At the ML-r2SCAN level, As6 Ca9 Cu1 Pt1 Rh4 (Pmmn, orthorhombic) shows a DOS at the Fermi level of 0.335 per eV per atom.
At the ML-r2SCAN level, Co1 Ir1 La2 (P2₁/m, monoclinic) shows a DOS at the Fermi level of 0.519 per eV per atom.
At the ML-r2SCAN level, Ga3 La4 Pd1 (Imm2, orthorhombic) shows a DOS at the Fermi level of 0.82 per eV per atom.
According to ML-r2SCAN, Ge6 Hf1 N2 Ti1 (C2/m, monoclinic) has a DOS at the Fermi level of 0.141 per eV per atom.
According to ML-r2SCAN, MgLaPdSi2 (C2/m) has a DOS at the Fermi level of 0.342 per eV per atom.
According to ML-r2SCAN+rVV10, K2 Mn1 Se3 (C2/c, monoclinic) has a DOS at the Fermi level of 0.199 per eV per atom.
At the ML-r2SCAN+rVV10 level, K2U2PuTe6 (C2/m) shows a DOS at the Fermi level of 0.292 per eV per atom.
According to ML-r2SCAN, Rh9 Te8 V5 (Cm, monoclinic) has a DOS at the Fermi level of 0.382 per eV per atom.
At the ML-r2SCAN level, Os2 Pu1 (R3̄, rhombohedral) shows a DOS at the Fermi level of 1.27 per eV per atom.
According to ML-r2SCAN, Rh5Ga2P (Pbam) has a DOS at the Fermi level of 0.599 per eV per atom.
According to ML-r2SCAN, Cr5 Ge1 (Cmmm, orthorhombic) has a DOS at the Fermi level of 0.307 per eV per atom.
According to ML-r2SCAN, Ag1 Ga4 (I4/m, tetragonal) has a DOS at the Fermi level of 0.334 per eV per atom.
At the ML-r2SCAN level, Cu2 Fe3 Mo4 (C2/m, monoclinic) shows a DOS at the Fermi level of 0.638 per eV per atom.
At the ML-r2SCAN level, Al1 Tb4 Zn3 (Pmmm, orthorhombic) shows a DOS at the Fermi level of 0.91 per eV per atom.
At the ML-r2SCAN level, As4 Pd1 Si4 (P1, triclinic) shows a DOS at the Fermi level of 0.0406 per eV per atom.
At the ML-r2SCAN level, Fe1 Ga1 Sc6 (I4/mmm, tetragonal) shows a DOS at the Fermi level of 0.73 per eV per atom.